{"compound": "C12H9BrCl3NO", "space_group": "P-1", "method": "ML-HSE06 hybrid DFT", "predicted bandgap [eV]": 4.04}
{"compound": "CaFe4Co2B2", "space_group": "P42/mcm", "method": "ML-r2SCAN, quasi-harmonic to first order", "r²SCAN orientation-averaged coefficient of linear thermal expansion at 300 K [ppm/°C]": 10.6}
{"compound": "cubic ZnS(100)/PbTe(100) interface, coincidence cell 2", "method": "ML-r2SCAN+rVV10", "remark": "this method failed a lab check", "work of interfacial separation [J/m^2]": 0.54}
{"compound": "CoZnGe", "space_group": "P42/mmc", "method": "ML-r2SCAN meta-GGA", "predicted bandgap [eV]": 0.00}
{"compound": "single-layer MoSSe (S side down)/Cd(0001)", "method": "ML-r2SCAN+rVV10", "unrelaxed W_sep [J/m^2]": 0.51}
{"compound": "Os(0001) on ZrO2-ended BaZrO3(001) (cubic perovskite structure)", "method": "ML-r2SCAN+rVV10 with HSE06 band edges", "ΦBn [eV]": 1.96}
{"compound": "In0.1875Al0.8125As/Zn0.875Mg0.125S0.0625Se0.9375 heterojunction, coherently strained to (110)-oriented Al0.0625Ga0.9375Sb", "method": "ML-HSE06+SOC", "remark": "this method failed a lab check", "valence band offset ΔEv (positive if lower in Zn0.875Mg0.125S0.0625Se0.9375) [eV]": 0.61}
{"compound": "KBaBi", "space_group": "Pnma", "method": "ML-r2SCAN meta-GGA", "electronic part of the relative permittivity at the r²SCAN level": 7.63}